Q: What does ML-r2SCAN give for ErMn2Ge2 (Pmmm)?
A: The plasma frequency is 1.80 eV.

Q: What does ML-r2SCAN give for MnRuRhGe (P-42m)?
A: The plasma frequency is 3.34 eV.

Task: estimate the ML-r2SCAN result for Hf3SiN (Cmcm).
Answer: plasma frequency 3.56 eV

Q: What does ML-r2SCAN give for Sc6PtRh (I4/mmm)?
A: The plasma frequency is 2.59 eV.

Q: What does ML-r2SCAN give for HfNb3C4 (C2/m)?
A: The plasma frequency is 5.90 eV.

Q: What does ML-r2SCAN+rVV10 give for Cu₂ScSeO₅ (Pm3̄m, No. 221)?
A: The plasma frequency is 2.26 eV.

Task: estimate the ML-r2SCAN result for Au₁₂AgZn₅La₆ (P4̄m2, No. 115).
Answer: plasma frequency 3.84 eV

Q: What does ML-r2SCAN give for AuCuSrCa (F4̄3m, No. 216)?
A: The plasma frequency is 5.63 eV.

Task: estimate the ML-r2SCAN result for Sc₈Ni₄Y (I4/mmm, No. 139).
Answer: plasma frequency 2.17 eV

Q: What does ML-r2SCAN give for Ru₅Ba₂Ge₄ (C2/m, No. 12)?
A: The plasma frequency is 2.14 eV.

Q: What does ML-r2SCAN give for Al₃Mn₂Nb₃ (Immm, No. 71)?
A: The plasma frequency is 2.77 eV.

Task: estimate the ML-r2SCAN result for Sc₄NGaSe₂ (P2/m, No. 10).
Answer: plasma frequency 2.41 eV

Q: What does ML-r2SCAN give for SrNi6Al6 (Immm)?
A: The plasma frequency is 3.67 eV.

Q: What does ML-r2SCAN give for Ga₃MgPr (Cmcm, No. 63)?
A: The plasma energy in r2SCAN is 3.79 eV.

Task: estimate the ML-r2SCAN result for Rh₂NiHf₃ (Immm, No. 71).
Answer: plasma frequency 4.01 eV

Q: What does ML-r2SCAN give for SnFe₂Mn₄Si (P4̄m2, No. 115)?
A: The plasma frequency is 2.62 eV.

Q: What does ML-r2SCAN, from the Fermi surface give for Ra7Sc7In4CoSn7 (I-43m)?
A: The mean plasma frequency is 1.10 eV.

Q: What does ML-r2SCAN give for GaIrRuY₂ (Imm2, No. 44)?
A: The plasma frequency is 3.78 eV.

Task: estimate the ML-r2SCAN result for Al₁₉AuLa₅ (I4mm, No. 107).
Answer: plasma frequency 3.10 eV

Q: What does ML-r2SCAN give for InTaPd₂ (P4/mmm, No. 123)?
A: The plasma frequency is 5.92 eV.

Task: estimate the ML-r2SCAN result for Pt₅MoN₄ (C2/m, No. 12).
Answer: plasma energy in r2SCAN 4.38 eV

Q: What does ML-r2SCAN give for MnSrC₂ (Cc, No. 9)?
A: The plasma frequency is 1.44 eV.

Task: estimate the ML-r2SCAN result for BaDy2YPd4 (P42/mcm).
Answer: plasma frequency 4.56 eV

Q: What does ML-r2SCAN give for ordered Hf₀.₅Ti₁.₅Pd (P4mm, No. 99)?
A: The plasma frequency is 3.92 eV.